Estimated by a model fitted to DFT

Task: estimate the ML-HSE06 result for a vacant oxygen site next to a Mn_i interstitial in baddeleyite-type HfO2 (remark: shallow levels aren't counted).
Answer: thermodynamic +3/+2 level above the valence band 2.77 eV

Task: estimate the ML-predicted HSE06 result for a nearest-neighbor pair of a V_C vacancy and Li replacing a C atom in 4H-SiC [P63mc] (remark: shallow levels aren't counted).
Answer: transition level for +1/0 relative to the VBM 1.26 eV